Neural-network predictions for materials that may not exist (not first-principles results).

We ran ML-r2SCAN+U and HSE06 on S₁₁O₁₂ in P-1, #2 and found that its static dielectric constant ε_0 is 4.8.
We ran ML-r2SCAN with HSE06 band edges on Sn on an AlN (000-1) substrate (remark: this method failed a lab check) and found that its n-type SBH is 2.9 eV.
We ran ML-r2SCAN+rVV10 on amorphous Se-Sb-As (42 at.% Sb and 3 at.% As, balance Se) (remark: a learned potential made the glass) and found that its mass density is 5.3 g/cm3.
We ran ML-DFT (r2SCAN) on Zn₈Ge₂PdC in I4₁/amd, #141 and found that its compression modulus is 98 GPa.